Approximate values: calculated results with some random noise added.

The table lists the approximate DFT-HSE06 migration energy (Em) parallel to [0 0 1] for phosphorus diffusing interstitially in orthorhombic hafnia (Pca2_1, polar orthorhombic, q = +5) as about 1.13 eV.
For the solute partitioning energy from silicon into Si0.75Ge0.25 of the Si0.75Ge0.25/Si(001) heterojunction with Li incorporated interstitially at the interface (1.69 x 10^14 cm^-2) (remark: the alloy is an ordered stand-in), approximate DFT-r2SCAN yields -0.3 eV.
In the case of Mg_Ge or Mg_Si at the Ge/Si(110) interface (1.59 x 10^14 cm^-2), the solute energy difference (germanium interior minus silicon interior) from approximate DFT-HSE06 is about -1.13 eV.
Note that the approximate DFT-HSE06 impurity transfer energy from bulk In0.5Ga0.5P to bulk In0.5Al0.5P for the In0.5Al0.5P/In0.5Ga0.5P(001) heterojunction with an interfacial Te_P defect (1.55 x 10^14 cm^-2) is about 0.00 eV.
Entry for the (C(S) + Se(S)) complex in 2H-molybdenum disulphide (P6_3/mmc): approximate DFT-HSE06 E_bind (neutral defects, energy cost of separating the pair) = about 0.30 eV.
Here the metastable (6+/5+) defect level above the top of the valence band for the (C(O) + Y(Al)) complex in α-aluminum oxide (R-3c) (remark: C_O–Y_Al(+6) may not be converged; the host may rearrange around C_O–Y_Al(+6)) is given by approximate DFT-r2SCAN as about 0.69 eV.
Evaluating the E(As site, 2nd GaAs atomic layer) − E(main interface site) for the In0.25Ga0.75As/GaAs(001) heterojunction with an interfacial Bi_As defect (1.56 x 10^14 cm^-2) with approximate DFT-HSE06 gives 0.03 eV.
System: the (Lu(Hf) + S(O)) complex in baddeleyite-type hafnia (remark: a level of Lu_Hf–S_O may be missing); functional: approximate DFT-HSE06; metastable (0/-) defect level below the bottom of the conduction band: 3.90 eV.
Approximate DFT-r2SCAN predicts the metastable (-/2-) defect level above the top of the valence band for the (C(Al) + H(i)) complex in alpha-aluminum oxide (R-3c) (remark: C_Al–H_i(-2) has rearranged away from the named sites) to be about 5.09 eV.
The E_bind (neutral defects, energy cost of separating the pair) obtained with approximate DFT-HSE06 for the (Ge(La) + Zr(La)) complex in hexagonal lanthana (P-3m1) (remark: Ge_La–Zr_La(0) has rearranged away from the named sites; the host may rearrange around Ge_La–Zr_La(0); a level of Zr_La(0) may be missing) is about 3.21 eV.
Our approximate r²SCAN+rVV10 with HSE06 band edges estimate of the CBO (Sb2Se3 relative to Si3N4) for hexagonal Si3N4(10-10) covered by Sb2Se3(100) is -3.7 eV.
Entry for 1L-MoSTe/1L-MoSeS: approximate r²SCAN+rVV10 with HSE06 band edges CBO (MoSTe relative to MoSeS) = 1.2 eV.
For the In0.5Al0.5As/In0.5Ga0.5As(001) heterojunction with an interfacial Sb_As defect (1.44 x 10^14 cm^-2), the approximate DFT-HSE06 segregation energy from bulk In0.5Al0.5As is about -0.13 eV.
Result for Au migration by the interstitial mechanism in TiO2 (I41/amd, anatase, charge +3), approximate DFT-HSE06 level, migration barrier in all three dimensions: about 1.62 eV.
For Rh(111) deposited on SrMoO4(001), the electron Schottky barrier expected from approximate r²SCAN+rVV10 with HSE06 band edges is 1.74 eV.
